{"compound": "trigonal Ni2Ca3", "space_group": "P-3m1, No. 164", "method": "ML-r²SCAN", "lightness (L*)": 77.1}
{"compound": "tetragonal AgSbGeTe4", "space_group": "I-4, No. 82", "method": "ML-r2SCAN and r2SCAN+rVV10", "normal-incidence reflectivity from ε_∞": 0.371}
{"compound": "monoclinic Rb3Gd3TiSe8", "space_group": "P2_1, No. 4", "method": "ML-r2SCAN+rVV10", "electron effective mass along [001] [m_0]": 5.8}
{"compound": "C15H15Cl3O", "space_group": "P21", "method": "ML-r2SCAN+rVV10", "splitting of the top two valence bands [eV]": 0.001}
{"compound": "orthorhombic Nb2Co", "space_group": "Imm2, No. 44", "method": "ML-r²SCAN", "ħω_p (max) [eV]": 3.70}
{"compound": "GaGeIr6", "space_group": "P4/mmm", "method": "ML-r²SCAN", "reflectivity for light of wavelength 633 nm [%]": 59.6}
{"compound": "trigonal Ti5Fe2Co3Sb5O30", "space_group": "P-31c, No. 163", "method": "ML-r2SCAN+U shifted to the HSE06 gap", "zero-frequency electronic birefringence Δn(0)": 0.075}
{"compound": "tetragonal YMg2P2", "space_group": "I4/mmm, No. 139", "method": "ML-r²SCAN", "minimum unscreened plasma frequency [eV]": 1.96}
{"compound": "hexagonal Ba2Sr3Ga23SnRh4", "space_group": "P-6m2, No. 187", "method": "ML-r²SCAN", "ε_2^inter(0.75 eV)": 54}
{"compound": "hexagonal V2RuO7", "space_group": "P6_3/mmc, No. 194", "method": "ML-r2SCAN+U+rVV10", "μ_0M [T]": 0.004}
{"compound": "tetragonal InRu2Ge2", "space_group": "I4/mmm, No. 139", "method": "ML-r²SCAN", "ε_2^inter(2 eV)": 15.6}
{"compound": "rhombohedral Ca7Mg4As4Te5", "space_group": "R-3m, No. 166", "method": "ML-r2SCAN+rVV10", "D_calc [g/cm^3]": 3.97}
{"compound": "AuYO5", "space_group": "R-3c", "method": "ML-r2SCAN shifted to the HSE06 gap", "refractive index extrapolated to infinite wavelength": 2.18}
{"compound": "monoclinic PtAg2Rh4", "space_group": "C2/m, No. 12", "method": "ML-r²SCAN", "reflectivity for light of wavelength 450 nm [%]": 70.6}
{"compound": "orthorhombic ScAlN2 (010) [wurtzite (10-10)]/hexagonal MgTe (10-10) stack", "method": "ML-r2SCAN+rVV10", "interface dipole [eV]": -2.37}
{"compound": "Rb7Cu2Po6BiAs4", "space_group": "I-4", "method": "ML-r2SCAN+rVV10", "crystal binding energy relative to isolated atoms [eV atom⁻¹]": 2.67}
{"compound": "Bi2TeO6", "space_group": "P63/mcm", "method": "ML-r2SCAN+SOC", "conduction-band spin splitting [meV]": 0.0}
{"compound": "monoclinic NaBe2PH2", "space_group": "P2_1/m, No. 11", "method": "ML-r2SCAN+SOC", "k-linear spin-splitting coefficient of the valence band [eV Å]": 0.0000}
{"compound": "cubic Nb12Sn2GeSb", "space_group": "Fm-3, No. 202", "method": "ML-r²SCAN", "luminous transmittance T_lum for a 10 nm thin film [%]": 17.0}
{"compound": "tetragonal Zr2Ni7GaP3", "space_group": "I-4m2, No. 119", "method": "ML-r²SCAN", "reflectivity for light of wavelength 650 nm [%]": 55.2}
{"compound": "HfO2–SiO2–Al2O3 glass (70.2 mol% HfO2, 25.1 mol% SiO2, 4.7 mol% Al2O3)", "method": "ML-r2SCAN with HSE06's shift", "remark": "a learned potential made the glass; this method failed a lab check", "n(633 nm)": 1.916}
{"compound": "orthorhombic Ti3Al2Sn", "space_group": "Cmmm, No. 65", "method": "ML-r²SCAN", "optical absorption per unit volume of a small spherical particle in water between 700 and 1350 nm [μm²/μm³]": 5.68}
{"compound": "monoclinic SrCoAs2", "space_group": "P2/m, No. 10", "method": "ML-r²SCAN", "minimum unscreened plasma frequency [eV]": 1.33}
{"compound": "cubic CaSrAuSb", "space_group": "F-43m, No. 216", "method": "ML-r2SCAN+rVV10", "specific isochoric heat capacity c_v at T = 298 K [J g⁻¹ K⁻¹]": 0.217}
{"compound": "Mg3CdSe2Br4", "space_group": "R-3m", "method": "ML-r2SCAN+rVV10", "estimated E_g^dir [eV]": 2.84}
{"compound": "monoclinic LaRu2Fe", "space_group": "Pc, No. 7", "method": "ML-r²SCAN", "C66 [GPa]": 33.9}
{"compound": "rhombohedral Ca4NbTl2", "space_group": "R-3m, No. 166", "method": "ML-r²SCAN", "ε_2^inter(1 eV)": 30.5}
{"compound": "monoclinic SrTl2O4", "space_group": "P2_1, No. 4", "method": "ML-r²SCAN", "D_calc [g/cm^3]": 8.60}
{"compound": "tetragonal CuAc2O4", "space_group": "I4_1/amd, No. 141", "method": "ML-r2SCAN+U", "μ_0M [T]": 0.002}
{"compound": "tetragonal LiBaZr2F11", "space_group": "I4/m, No. 87", "method": "ML-r²SCAN", "first-order pressure coefficient of the electronic gap [meV/GPa]": 33}
{"compound": "Hf10VCr2Te12", "space_group": "P-3m1", "method": "ML-r²SCAN", "real part of the dielectric function at 633 nm": 6.2}
{"compound": "trigonal SrMnHf2Se6", "space_group": "P-31m, No. 162", "method": "ML-r²SCAN", "min(E_non-FM) − E_FM [meV per magnetic atom]": -5}